However they are worded, all statements below give machine-learned estimates of the named method's results, not calculations or measurements. Some random noise has been added.

The predicted pairing energy for neutral defects (positive = bound) for a Na–Cr defect pair (Na_i–Cr_i) in h-BN, using ML-DFT-HSE06, is about 1.7 eV.
Turning to a barium–vacancy defect pair (Ba_Si–V_Si) in zircon (ZrSiO4), the ML-DFT-HSE06 binding energy (positive if they attract) (between neutral defects) amounts to 2.0 eV.
Note that the ML-DFT-HSE06 binding energy (positive if they attract) (between neutral defects) for the $\mathrm{Cl_{As}}$-$\mathrm{Mg_{B}}$ complex in zinc-blende AsB is 3.4 eV.
The value we adopt for the ML-DFT-HSE06 association energy (neutral pair from neutral constituents, > 0 is attractive) of a vacancy–chromium defect pair ($\mathrm{V_{Sb}}$–$\mathrm{Cr_{i}}$) in GaSb-I is about 1.94 eV.
Estimated binding energy of the complex (neutral defects, positive if bound) for substitutional Bi on the O site paired with substitutional Sb on the Ti site in anatase TiO₂ (ML-DFT-HSE06): 2.0 eV.
The ML-DFT-HSE06 functional places the E_bind (positive means attraction) for neutral defects for a substitutional Cr impurity at the Mg site neighboring a Zr interstitial in MgO at 5.01 eV.
Checked the ML-DFT-HSE06 complex binding energy (neutral pair from neutral constituents, positive means attraction) for Ti on B's site next to interstitial W in h-BN (P63/mmc) and got 1.61 eV.
For an antimony–ruthenium defect pair (Sb_O–Ru_Zr) in zircon-type ZrSiO4, we find the ML-DFT-HSE06 association energy (neutral defects, energy released on pairing) to be 4.6 eV.
The ML-DFT-HSE06 result for the binding energy (positive if they attract) (between neutral defects) of the ruthenium–nitrogen complex (Ru<sub>In</sub>–N<sub>i</sub>) in cubic In<sub>2</sub>O<sub>3</sub> is about 1.9 eV.
In this work, the association energy (isolated defects minus complex) for neutral pair from neutral constituents for the palladium interstitial complexed with an arsenic-for-oxygen substitution in bixbyite In₂O₃ (Ia3̄) at the ML-DFT-HSE06 level is about 2.29 eV.
